Estimated by a model fitted to DFT

| compound | space group | system | theory | result |
|---|---|---|---|---|
| bixbyite In2O3 | - | V_O-Co_i complex | surrogate HSE06 | pair binding energy (v_O(+2) + Co_i(+1) → v_O–Co_i(+3)) -0.49 eV |
| beta-Ga2O3 | C2/m | F substituting for O next to an extra, interstitial C atom | ML-predicted HSE06 | E_B (neutral) 0.35 eV |
| zinc-blende GaSb | F-43m | interstitial H and one Hf atom in place of a host Ga atom side by side | estimated HSE06 | binding energy at E_F = mid-gap 0.5 eV |
| α-quartz SiO2 | - | F on O's site next to S on O's site | estimated HSE06 | fixed-charge binding energy (q = -1) 0.72 eV |
| baddeleyite (ZrO2) | - | nearest-neighbor pair of lithium replacing a zirconium atom and calcium on the zirconium site | surrogate HSE06 | equilibrium binding energy at the host's own trapped hole's level 0.64 eV |
| cubic diamond (C) | - | Fe on the C sublattice and an interstitial N atom on neighbouring sites | ML-estimated HSE06 | binding energy (positive if they attract) (Fe_C(0) + N_i(-1) → Fe_C–N_i(-1)) 2.56 eV |
| 3C-SiC | - | O on C's site next to interstitial Na | ML-HSE06 | binding energy with the Fermi level at mid-gap -0.87 eV |
| crystalline InGaZnO4, with Ga and Zn ordered in rows | - | substitutional Fe on the In sublattice beside F at an O site | estimated HSE06 | pair binding energy (F_O(+1) + Fe_In(0) → F_O–Fe_In(+1)) 0.07 eV |
| rutile TiO2 | P42/mnm | Mo atom occupying a Ti site next to substitutional N on the O sublattice | ML-HSE06 | binding energy (positive if they attract) (Mo_Ti(+1) + N_O(-1) → Mo_Ti–N_O(0)) 0.23 eV |
| B4 ZnO | - | nearest-neighbor pair of a Co interstitial and substitutional Al on the Zn sublattice | ML-HSE06 | binding energy with pair and constituents neutral -0.7 eV |
| ceria (CeO2) | - | Na on Ce's site next to Y on Ce's site | ML-predicted HSE06 | binding energy when E_F lies at mid-gap -0.13 eV |
| SiGe, ordered as zinc blende (the real alloy is random) | - | complex of As replacing a Si atom and Mg at a Ge site | ML-estimated HSE06 | binding energy in the neutral charge state 1.85 eV |
| polar orthorhombic HfO2 | Pca21 | Zr at a site normally held by Hf next to the W-on-Hf substitution | ML-estimated HSE06 | pair binding energy at total charge 0 0 eV |
| zinc-blende InP | - | substitutional F on the P site and the Co interstitial on neighbouring sites | ML-HSE06 | neutral complex dissociation energy 0.74 eV |
| fluorite CaF2 | - | Sn at a Ca site next to a Zr atom occupying a Ca site | ML-HSE06 | binding energy of the pair in charge state -1 1.19 eV |
| zinc-blende ZnS | F-43m | Mg_Zn-S_i complex | estimated HSE06 | neutral-state association energy 0.3 eV |
| diamond cubic Si | Fd-3m | complex of a Se_Si substitution and interstitial Na | estimated HSE06 | binding energy (positive if they attract) (Se_Si(+1) + Na_i(+1) → Se_Si–Na_i(+2)) -0.21 eV |
| tungstenite (WS2) | P63/mmc | Ca on the W site next to a F interstitial | estimated HSE06 | binding energy for all-neutral constituents 1.09 eV |
| 2H-MoS2 | - | Ga on S's site next to interstitial C | ML-estimated HSE06 | binding energy (positive if they attract) (Ga_S(-1) + C_i(0) → Ga_S–C_i(-1)) 1.18 eV |
| θ-Al2O3 | - | carbon atom occupying an oxygen site next to a vacant oxygen site | estimated HSE06 | binding energy with pair and constituents neutral 1.32 eV |
| bixbyite Y2O3 | - | nearest-neighbor pair of a lanthanum atom occupying an yttrium site and germanium substituting for yttrium | ML-HSE06 | binding energy of the -1 complex 0.18 eV |
| rock-salt MgO | - | one Nb atom in place of a host Mg atom in the first coordination shell of Ga occupying one Mg site | estimated HSE06 | binding energy (attraction positive) for Ga_Mg(0) + Nb_Mg(0) → Ga_Mg–Nb_Mg(0) 0.83 eV |
| wurtzite GaN | - | nearest-neighbor pair of P substituting for N and an Ag_Ga substitution | surrogate HSE06 | reaction energy gain for Ag_Ga(-1) + P_N(0) → Ag_Ga–P_N(-1) 0.66 eV |
| zinc-blende CdTe | F-43m | nearest-neighbour configuration of Ge substituting for Cd and a single O atom replacing Te | estimated HSE06 | E_B (neutral) 0.5 eV |